compound & space group & case & theory & result \\
\hline
ZrIr2P2 & P-3m1 & (10-11) surface & ML-r2SCAN & ΔE_CH$_3$* (r2SCAN) 0.3 eV \\
UAg6Pb & P4/mmm & (110) surface & ML-RPBE & energy of nitrogen adsorption with the revised Perdew–Burke–Ernzerhof (RPBE) functional -0.4 eV \\
monoclinic Ga$_8$Cu$_2$Ir(0 0 1) surface & C2/m & - & an ML model of the study of adsorption in HSE06 (starting from r2SCAN's structures) & energy of hydrogen adsorption with the Heyd–Scuseria–Ernzerhof (HSE06) functional 0.0 eV \\
hexagonal CdB$_2$O$_4$(11$\bar{2}$0) surface & P6$_3$ & - & an ML model of the study of adsorption in HSE06+D4 (starting from r2SCAN's structures) & ΔE$_{ads}$(OH) at the HSE06-D4 level 1.4 eV \\
cubic Pd$_2$Sr(1 0 0) surface & Fd$\bar{3}$m & - & ML-r2SCAN & DFT-r2SCAN adsorption energy of atomic oxygen -0.6 eV \\
Si8Ni7RuAu & Fm-3m & (100) surface & an ML model of the study of adsorption in HSE06+D4 (starting from r2SCAN's structures) & O adsorption energy (HSE06+D4) -0.5 eV \\
tetragonal Fe$_5$C$_3$(2 1 3) surface & I4/mcm & - & an ML model of the study of adsorption in HSE06+D4 (starting from r2SCAN's structures) & N adsorption energy (HSE06+D4) -0.5 eV \\
orthorhombic Ni$_8$Sr$_3$Ge$_7$Si(0 1 1) surface & Amm2 & - & an ML model of the study of adsorption in HSE06 (starting from r2SCAN's structures) & energy of hydrogen adsorption with the Heyd–Scuseria–Ernzerhof (HSE06) functional -0.4 eV \\
tetragonal Sr$_2$Ir$_4$SiGa$_2$(0 0 1) surface & I$\bar{4}$m2 & - & an ML model of the study of adsorption in HSE06 (starting from r2SCAN's structures) & energy of adsorption of H$_2$O from the Heyd–Scuseria–Ernzerhof (HSE06) functional -0.7 eV \\
rhombohedral B$_6$Al(01$\bar{1}$2) surface & R$\bar{3}$m & - & ML-RPBE & energy of oxygen adsorption with the revised Perdew–Burke–Ernzerhof (RPBE) functional -1.4 eV \\
orthorhombic Ni$_2$MgSr(0 0 1) surface & Pmma & - & ML-RPBE & energy of oxygen adsorption with the revised Perdew–Burke–Ernzerhof (RPBE) functional -1.4 eV \\
tetragonal Hg$_3$K$_4$Sb(3 0 1) surface & I4/mmm & - & ML-RPBE & energy of hydrogen adsorption with the revised Perdew–Burke–Ernzerhof (RPBE) functional 0.2 eV \\
monoclinic Ti$_2$CdY$_2$S$_7$(1 1 3) surface & C2/m & - & an ML model of the study of adsorption in HSE06 (starting from r2SCAN's structures) & energy of adsorption of H$_2$O from the Heyd–Scuseria–Ernzerhof (HSE06) functional -0.9 eV \\
orthorhombic V$_3$Ca$_4$Fe(0 0 1) surface & Pmmm & - & an ML model of the study of adsorption in HSE06+D4 (starting from r2SCAN's structures) & S adsorption energy (HSE06+D4) -3.3 eV \\
monoclinic CdZn$_2$Mg$_3$Se$_3$S$_3$(0 1 0) surface & Cc & - & an ML model of the study of adsorption in HSE06 (starting from r2SCAN's structures) & energy of nitrogen adsorption with the Heyd–Scuseria–Ernzerhof (HSE06) functional 2.2 eV \\
Mg4GaAl & Amm2 & (113) surface & an ML model of the study of adsorption in HSE06+D4 (starting from r2SCAN+rVV10's structures) & S adsorption energy (HSE06+D4) -2.1 eV \\
tetragonal Ta$_3$N$_4$(0 0 1) surface & P4/mmm & - & ML-RPBE & energy of hydrogen adsorption with the revised Perdew–Burke–Ernzerhof (RPBE) functional -0.3 eV \\
Sr2VMoO6 & I4/mmm & (211) surface & ML-r2SCAN & DFT-r2SCAN adsorption energy of atomic sulfur -1.8 eV \\
rhombohedral Cu$_9$Zr$_2$Ca(0001) surface & R$\bar{3}$m & - & ML-r2SCAN & ΔE_CO* (r2SCAN) -1.5 eV \\
orthorhombic FeVP(2 1 0) surface & Pnma & - & ML-RPBE & energy of adsorption of CH$_3$ (GGA-RPBE) 0.3 eV \\
cubic Pd$_2$NbCe(1 1 0) surface & Fm$\bar{3}$m & - & ML-r2SCAN & DFT-r2SCAN adsorption energy of atomic chlorine -2.6 eV \\
tetragonal GeAs$_3$(1 0 0) surface & I$\bar{4}$2d & - & ML-RPBE & energy of adsorption of CO (GGA-RPBE) -0.1 eV \\
monoclinic TiZr$_2$C$_2$(1 0 $\bar{1}$) surface & C2/c & - & an ML model of the study of adsorption in HSE06+D4 (starting from r2SCAN's structures) & O adsorption energy (HSE06+D4) -3.3 eV \\
tetragonal ordered Cd$_{0.5}$Mg$_{0.5}$Te(1 0 2) surface & I$\bar{4}$2d & - & an ML model of the study of adsorption in HSE06+D4 (starting from r2SCAN's structures) & H adsorption energy (HSE06+D4) 1.6 eV \\